Surrogate-model predictions for materials that may not exist (not calculations).

| Compound | Space group | Method | Estimated Eg^dir [eV] |
|---|---|---|---|
| Fe6Sb4O19 | #162 | ML-r2SCAN | 1.61 |
| TlSr2YBr8 | #12 | ML-r²SCAN+rVV10 | 3.99 |